Machine-learning estimates for real and hypothetical materials (not calculations).

| compound | space group | case | theory | remark | result |
|---|---|---|---|---|---|
| (210)-oriented Rh<sub>2</sub>Si surface | Pnma | - | ML-r²SCAN | - | ΔE_NH<sub>3</sub>* (r2SCAN) -1.08 eV |
| W/O-terminated diamond (001) Schottky contact | - | - | ML-r²SCAN | - | energy per unit interface area -1.44 J m-2 |
| amorphous As71Ta20Y9 oxynitride with 6% N | - | - | ML-r²SCAN | a learned potential made the glass | energy of formation -2.17 eV/atom |
| MgGeN<sub>2</sub> (magnesium germanium nitride) | Pna2<sub>1</sub> | Va<sub>N</sub> | ML-r2SCAN with HSE06 band edges | further charges may be stable | (0/+1) defect level above the top of the valence band 2.81 eV |
| Li<sub>6</sub>NiB<sub>4</sub>O<sub>10</sub> | P-1 | - | ML-r²SCAN | - | average electron effective mass 24.6 mₑ |
| LaBTiO5 | C2/c | - | ML-r²SCAN | without LO-TO splitting | maximum zone-center phonon frequency (no LO-TO splitting) 1019 cm-1 |
| amorphous Al<sub>35</sub>B<sub>11.7</sub>O<sub>20.3</sub>N<sub>33.1</sub> | - | - | ML-r2SCAN with HSE06's shift | a learned potential made the glass; this method failed a lab check | predicted Tauc gap energy E<sub>T</sub> 4.45 eV |
| Cs<sub>7</sub>RbZn<sub>4</sub>I<sub>2</sub>Cl<sub>14</sub> | Pnma | - | ML-r2SCAN+U+rVV10 and HSE06 | - | ε(0) 6.30 |
| PbSnO<sub>3</sub>/PbZr<sub>x</sub>Ti<sub>1−x</sub>O<sub>3</sub> (x = 0.25) heterojunction (substrate: CaZr<sub>0.5</sub>Ti<sub>0.5</sub>O<sub>3</sub>(001)) | - | - | an ML model of a dielectric-dependent hybrid+SOC | this method failed a lab check | electron barrier from PbSnO<sub>3</sub> into PbZr<sub>0.25</sub>Ti<sub>0.75</sub>O<sub>3</sub> -0.23 eV |
| crystalline MoRe gate electrode on a-HfSiO<sub>4</sub> | - | - | ML-r²SCAN | a learned potential made the glass; this method failed a lab check | metal gate effective work function 4.45 eV |
| Sr<sub>3</sub>Sc<sub>3</sub>Ca | P-1 | - | ML-r²SCAN | - | plasma energy 1.30 eV |
| SrSO<sub>3</sub> (strontium sulphite) | Pnma | - | ML-TASK | - | predicted energy gap 6.01 eV |
| CaY2Sb2 | P4/mbm | - | ML-r2SCAN+rVV10 | - | enthalpy of formation -1.14 eV/atom |
| (100)-oriented CaTi<sub>9</sub>B<sub>6</sub>C<sub>4</sub> surface | Pm-3m | - | an ML model of the study of adsorption in HSE06 (starting from r2SCAN's structures) | - | DFT-HSE06 adsorption energy of atomic hydrogen -1.37 eV |
| amorphous SiO2/HfO2 with an oxide layer of 50% Ca and 50% Ta | - | - | ML-r²SCAN | a learned potential made the glass; this method failed a lab check; the HfO2 is largely crystalline | change in threshold voltage -0.472 V |
| CdZnGe<sub>2</sub>As<sub>2</sub>P<sub>2</sub> | C2 | - | ML-r2SCAN+rVV10 | - | m<sub>h</sub>* 0.316 mₑ |